Machine-learning estimates, not calculations

Calculations on the Si_Ga substitutional defect and the V_Ga defect on neighbouring sites in α-GaN with ML-HSE06 yield an equilibrium binding energy at the conduction band's bottom of 1.57 eV.
With ML-predicted HSE06, we obtain for Ge in place of one Si atom beside Ca substituting for C in 4H-SiC a binding energy, neutral complex from neutral partners of 0.38 eV.
With ML-HSE06, we obtain for the Ta_Hf-Cu_i complex in monoclinic HfO2 a binding energy (attraction positive) for Ta_Hf(+1) + Cu_i(+1) → Ta_Hf–Cu_i(+2) of -0.05 eV.
With estimated HSE06, we obtain for C replacing an O atom next to a vacant Al site in α-Al2O3 (remark: shallow levels aren't counted) a ε(+3/+1) referenced to the valence band edge of 2.32 eV.
With ML-predicted HSE06, we obtain for the Mo_In-W_In pair in bixbyite In2O3 (Ia-3) a pair binding energy for a Fermi level at the conduction band's bottom of -0.29 eV.
Calculations on a nearest-neighbor pair of an O_i interstitial and substitutional Fe on the Al sublattice in wurtzite AlN (P63mc) with ML-HSE06 yield an association energy for Fe_Al(0) + O_i(-2) → Fe_Al–O_i(-2) of 0.65 eV.
With ML-predicted HSE06, we obtain for a nearest-neighbor pair of a Ni interstitial and interstitial Cl in silicon a binding energy (positive if they attract) (Fermi level at mid-gap) of 0.27 eV.
With estimated HSE06, we obtain for a complex of Sr substituting for Ga and a Ti atom occupying a Ga site in β-Ga2O3 (remark: shallow levels aren't counted) a 0/-1 thermodynamic level (from VBM) of 4.17 eV.